# Estimates from a network trained on simulations for real and hypothetical materials

ML-r2SCAN+rVV10 run on ZrSiTe–ML Bi2Se3 interface finished: unrelaxed work of adhesion = 0.26 J/m2
ML-r2SCAN+rVV10 run on Ru(11-20)–ML InSe interface finished: unrelaxed work of adhesion = 4.27 J/m2
ML-r2SCAN+rVV10 run on Rh(111)–ML WSSe (Se side down) interface finished: unrelaxed work of adhesion = 1.23 J/m2
ML-r2SCAN+rVV10 run on monolayer α-In2Se3 (tetrahedral In down) on Mo(110) finished: unrelaxed work of adhesion = 5.17 J/m2
ML-r2SCAN+rVV10 run on monolayer WSSe (S side down) on Fe(100) finished: unrelaxed work of adhesion = 1.27 J/m2
ML-r2SCAN+rVV10 run on ZrSiTe–ML WSi2N4 interface finished: unrelaxed work of adhesion = 0.29 J/m2
ML-r2SCAN+rVV10 run on monolayer ZrNCl on Os(10-10) finished: unrelaxed work of adhesion = 0.46 J/m2
ML-r2SCAN+rVV10 run on Sn(100)–ML MoTe2 interface finished: unrelaxed work of adhesion = 0.42 J/m2